Estimates from a network trained on simulations for real and hypothetical materials (not simulated directly).

- BiInO8V2 [I-4m2]: ML-r²SCAN Froehlich coupling parameter of the electron polaron 4.1
- LuAlN2 [Pmc21]: ML-r²SCAN Froehlich coupling parameter of the electron polaron 1.04